According to an ML model of a dielectric-dependent hybrid + spin-orbit coupling, the Ba<sub>x</sub>Sr<sub>1−x</sub>HfO<sub>3</sub> (x = 0.5)–KTaO<sub>3</sub> heterointerface on a (001) KTaO<sub>3</sub> substrate (remark: this method failed a lab check) has an electron barrier from the first layer into the second of -2.03 eV. According to an ML model of a dielectric-dependent hybrid + spin-orbit coupling, PbTiO3/Sr0.5Pb0.5Hf0.25Ti0.75O3 on SrHf0.25Ti0.75O3(001) (remark: this method failed a lab check) has an electron barrier from the first layer into the second of 0.14 eV. At the ML model of a dielectric-dependent hybrid + spin-orbit coupling level, the LaGa<sub>x</sub>Sc<sub>1−x</sub>O<sub>3</sub> (x = 0.75)–BaHf<sub>x</sub>Sn<sub>1−x</sub>O<sub>3</sub> (x = 0.75) heterointerface on a (001) KNbO<sub>3</sub> substrate (remark: this method failed a lab check) shows an electron barrier from the first layer into the second of -0.48 eV. According to an ML model of a dielectric-dependent hybrid + spin-orbit coupling, the β-Al<sub>0.25</sub>In<sub>0.5</sub>Ga<sub>1.25</sub>O<sub>3</sub>–β-Al<sub>1.5</sub>In<sub>0.25</sub>Ga<sub>0.25</sub>O<sub>3</sub> heterointerface on a (−201) β-Al<sub>1.25</sub>In<sub>0.5</sub>Ga<sub>0.25</sub>O<sub>3</sub> substrate (remark: this method failed a lab check) has an electron barrier from the first layer into the second of 0.95 eV. At the ML model of a dielectric-dependent hybrid + spin-orbit coupling level, the CaZrO<sub>3</sub>–Ba<sub>0.5</sub>Sr<sub>0.5</sub>Sn<sub>0.25</sub>Ti<sub>0.75</sub>O<sub>3</sub> heterointerface on a (001) Sr<sub>0.5</sub>Pb<sub>0.5</sub>Hf<sub>0.75</sub>Ge<sub>0.25</sub>O<sub>3</sub> substrate (remark: this method failed a lab check) shows an electron barrier from the first layer into the second of -2.07 eV. According to an ML model of a dielectric-dependent hybrid + spin-orbit coupling, β-Al1.25In0.25Ga0.5O3/β-Al0.5Ga1.5O3 on β-Al1.5In0.25Ga0.25O3(−201) (remark: this method failed a lab check) has an electron barrier from the first layer into the second of -0.41 eV. At the ML model of a dielectric-dependent hybrid + spin-orbit coupling level, the YInO<sub>3</sub>–NaSbO<sub>3</sub> heterointerface on a (001) Sr<sub>0.5</sub>Ca<sub>0.5</sub>HfO<sub>3</sub> substrate (remark: this method failed a lab check) shows an electron barrier from the first layer into the second of -2.69 eV. At the ML model of a dielectric-dependent hybrid + spin-orbit coupling level, the β-Al<sub>x</sub>In<sub>1−x</sub>GaO<sub>3</sub> (x = 0.5)–β-Ga<sub>2</sub>O<sub>3</sub> heterointerface on a (010) β-Al<sub>0.5</sub>Ga<sub>1.5</sub>O<sub>3</sub> substrate (remark: this method failed a lab check) shows an electron barrier from the first layer into the second of 0.16 eV. At the ML model of a dielectric-dependent hybrid + spin-orbit coupling level, the YAl<sub>x</sub>Sc<sub>1−x</sub>O<sub>3</sub> (x = 0.5)–Sr<sub>0.5</sub>Ca<sub>0.5</sub>Sn<sub>0.75</sub>Ge<sub>0.25</sub>O<sub>3</sub> heterointerface on a (001) SrTiO<sub>3</sub> substrate (remark: this method failed a lab check) shows an electron barrier from the first layer into the second of -2.86 eV. At the ML model of a dielectric-dependent hybrid + spin-orbit coupling level, the β-(In<sub>x</sub>Ga<sub>1−x</sub>)<sub>2</sub>O<sub>3</sub> (x = 0.125)–β-AlIn<sub>x</sub>Ga<sub>1−x</sub>O<sub>3</sub> (x = 0.5) heterointerface on a (−201) β-Al<sub>1.25</sub>Ga<sub>0.75</sub>O<sub>3</sub> substrate (remark: this method failed a lab check) shows an electron barrier from the first layer into the second of 0.29 eV. At the ML model of a dielectric-dependent hybrid + spin-orbit coupling level, the NaTaO<sub>3</sub>–NaSbO<sub>3</sub> heterointerface on a (001) La<sub>0.5</sub>Bi<sub>0.5</sub>AlO<sub>3</sub> substrate (remark: this method failed a lab check) shows an electron barrier from the first layer into the second of -1.19 eV. At the ML model of a dielectric-dependent hybrid + spin-orbit coupling level, the CaZr<sub>x</sub>Hf<sub>1−x</sub>O<sub>3</sub> (x = 0.5)–Ba<sub>0.5</sub>Pb<sub>0.5</sub>Hf<sub>0.75</sub>Sn<sub>0.25</sub>O<sub>3</sub> heterointerface on a (001) BaTi<sub>0.25</sub>Ge<sub>0.75</sub>O<sub>3</sub> substrate (remark: this method failed a lab check) shows an electron barrier from the first layer into the second of -1.42 eV. At the ML model of a dielectric-dependent hybrid + spin-orbit coupling level, the LaIn<sub>x</sub>Lu<sub>1−x</sub>O<sub>3</sub> (x = 0.25)–SrTiO<sub>3</sub> heterointerface on a (001) SrTiO<sub>3</sub> substrate (remark: this method failed a lab check) shows an electron barrier from the first layer into the second of -2.92 eV. According to an ML model of a dielectric-dependent hybrid + spin-orbit coupling, the BaZr<sub>x</sub>Sn<sub>1−x</sub>O<sub>3</sub> (x = 0.5)–La<sub>0.5</sub>Bi<sub>0.5</sub>Lu<sub>0.5</sub>Y<sub>0.5</sub>O<sub>3</sub> heterointerface on a (001) BaZrO<sub>3</sub> substrate (remark: this method failed a lab check) has an electron barrier from the first layer into the second of -1.02 eV. According to an ML model of a dielectric-dependent hybrid + spin-orbit coupling, the β-Al<sub>0.5</sub>In<sub>0.25</sub>Ga<sub>1.25</sub>O<sub>3</sub>–β-(Al<sub>x</sub>Ga<sub>1−x</sub>)<sub>2</sub>O<sub>3</sub> (x = 0.75) heterointerface on a (−201) β-Ga<sub>2</sub>O<sub>3</sub> substrate (remark: this method failed a lab check) has an electron barrier from the first layer into the second of 0.92 eV. According to an ML model of a dielectric-dependent hybrid + spin-orbit coupling, the SrZrO<sub>3</sub>–Sr<sub>x</sub>Pb<sub>1−x</sub>ZrO<sub>3</sub> (x = 0.5) heterointerface on a (001) LaIn<sub>0.5</sub>Lu<sub>0.5</sub>O<sub>3</sub> substrate (remark: this method failed a lab check) has an electron barrier from the first layer into the second of -0.32 eV.